# Neural-network predictions for real and hypothetical materials (not calculations)

1. GeAl4Te7 [P-3m1]: ML-r²SCAN+rVV10 density-of-states mass m$_{d}$* for holes 2.2 m_0
2. Sc7AlSe12 [Cm]: ML-r2SCAN density-of-states mass m$_{d}$* for holes 1.0 m_0
3. CdNiTiO(PO$_{4}$)$_{2}$ [P3]: ML-r²SCAN+U density-of-states mass m$_{d}$* for holes 9 m_0
4. PbBr3N3O4 [P21/c]: ML-r²SCAN+rVV10 density-of-states mass m$_{d}$* for holes 3.1 m_0
5. K$_{2}$HfGe$_{6}$O$_{15}$ [Cc]: ML-r2SCAN density-of-states mass m$_{d}$* for holes 11 m_0
6. BaIn2VO6 [P1]: ML-r²SCAN+U density-of-states mass m$_{d}$* for holes 8 m_0
7. CsAlSiTe$_{4}$ [I$\bar{4}$]: ML-r²SCAN+rVV10 density-of-states mass m$_{d}$* for holes 2.4 m_0
8. Rb$_{8}$InI$_{3}$Cl$_{4}$O$_{2}$ [R$\bar{3}$m]: ML-r²SCAN+rVV10 density-of-states mass m$_{d}$* for holes 13 m_0
9. K$_{5}$LiAlBi$_{2}$Sb$_{3}$ [P$\bar{1}$]: ML-r²SCAN+rVV10 density-of-states mass m$_{d}$* for holes 2.6 m_0
10. NbOF$_{3}$ [Cmc2$_{1}$]: ML-r²SCAN+rVV10 density-of-states mass m$_{d}$* for holes 7 m_0
11. SrSnWO$_{6}$ [P312]: ML-r2SCAN density-of-states mass m$_{d}$* for holes 11 m_0
12. KRuF$_{2}$Cl$_{8}$ [P$\bar{1}$]: ML-r²SCAN+rVV10 density-of-states mass m$_{d}$* for holes 6 m_0
13. LiNi$_{2}$IO$_{6}$ [R3]: ML-r²SCAN+U density-of-states mass m$_{d}$* for holes 18 m_0
14. K$_{3}$RbHgAs$_{2}$ [C2/m]: ML-r²SCAN+rVV10 density-of-states mass m$_{d}$* for holes 5 m_0
15. BaCdZnAs$_{2}$ [Cmme]: ML-r²SCAN+rVV10 density-of-states mass m$_{d}$* for holes 0.6 m_0
16. VFeSn2Sb2O12 [C2]: ML-r²SCAN+U density-of-states mass m$_{d}$* for holes 11 m_0
17. C$_{6}$H$_{16}$Cl$_{2}$GeN$_{8}$ [C2/c]: ML-r²SCAN+rVV10 density-of-states mass m$_{d}$* for holes 10 m_0
18. Sr$_{2}$Y$_{3}$Ti$_{2}$O$_{10}$ [Pm]: ML-r²SCAN+U density-of-states mass m$_{d}$* for holes 6 m_0
19. Sr$_{2}$ZrSe$_{4}$ [P2$_{1}$/m]: ML-r²SCAN+rVV10 density-of-states mass m$_{d}$* for holes 1.7 m_0
20. Cs$_{2}$Rb$_{2}$NaSr$_{2}$LiF$_{10}$ [Cmc2$_{1}$]: ML-r²SCAN+rVV10 density-of-states mass m$_{d}$* for holes 18 m_0
21. MgY$_{2}$O$_{4}$ [Pnma]: ML-r²SCAN+U density-of-states mass m$_{d}$* for holes 4 m_0
22. C$_{40}$H$_{24}$Si$_{4}$Te$_{2}$O$_{8}$Rh$_{2}$ [P$\bar{1}$]: ML-r²SCAN+rVV10 density-of-states mass m$_{d}$* for holes 7 m_0
23. Mg2SnSe4 [I-42m]: ML-r²SCAN+rVV10 density-of-states mass m$_{d}$* for holes 3.2 m_0
24. NiFeInO$_{4}$ [R3m]: ML-r²SCAN+U density-of-states mass m$_{d}$* for holes 6 m_0
25. C$_{20}$H$_{13}$NO$_{2}$ [P2$_{1}$]: ML-r²SCAN+rVV10 density-of-states mass m$_{d}$* for holes 8 m_0
26. BaGeV2O8 [P-3]: ML-r2SCAN density-of-states mass m$_{d}$* for holes 7 m_0
27. Ti$_{2}$CrV$_{3}$(PO$_{4}$)$_{6}$ [P1]: ML-r²SCAN+U density-of-states mass m$_{d}$* for holes 12 m_0
28. SrCeNa$_{2}$F$_{8}$ [P$\bar{1}$]: ML-r2SCAN density-of-states mass m$_{d}$* for holes 11 m_0
29. CsK$_{3}$Cd$_{2}$Ge$_{2}$ [Pm]: ML-r2SCAN density-of-states mass m$_{d}$* for holes 1.7 m_0
30. TlFeF$_{4}$ [P2$_{1}$/c]: ML-r2SCAN density-of-states mass m$_{d}$* for holes 3.7 m_0
31. KNd$_{2}$NbO$_{6}$ [P2$_{1}$/c]: ML-r2SCAN density-of-states mass m$_{d}$* for holes 8 m_0
32. Cs$_{3}$NaSm$_{2}$O$_{5}$ [Cm]: ML-r2SCAN density-of-states mass m$_{d}$* for holes 7 m_0